Estimates, from a fitted model

Table. ML-estimated shear modulus G [GPa].
Fe-Ni compound Fe0.97Ni0.03 76
Ce-Ru-Bi compound CeRuBi 36
NdCo9Ge4 (neodymium cobalt germanide) 70
Ca0.41Y0.28F2.59 18
Cu-Pd-Au compound Cu0.39Pd0.61Au2 38
Hf4AlN3 (hafnium aluminum nitride) 120
Fe2.925Ca0.081Mg0.069Ti1.9Si2.7Ge0.3O12 71
K2W3SO13 [P21/c] 24
Ba4GdAlGa2O10 45
HB4 [P4/mbm] 90
C2SrAl2O7 31
CrCoSb 61
SbLa3 [Pnma] 26
Sr2BeSb2 [P63/mmc] 25
HfTi3GaN (hafnium titanium gallium nitride) 100
Mn2O5F4 12
Li-Pt compound Li3Pt 21
BeFe3Te3Se 19
Cd-Sn compound Cd2Sn 16
KSrF3 (potassium strontium fluoride) 23
TmSiBiO5 59
In-Pb compound In0.7Pb0.3 9
Gd2W4Se11 (gadolinium tungsten selenide) 32
Mn2TlB2 (manganese thallium boride) 70
Mg-Bi compound MgBi2 13
Fe3Ge3Au2S12 19
NaZnInSe3 13
PrCr2P2C 75
Ca0.9Sr0.1As2Co1.86 43
YVRu 38
Cr-Fe compound CrFe2 100
Mo-In compound Mo5In3 75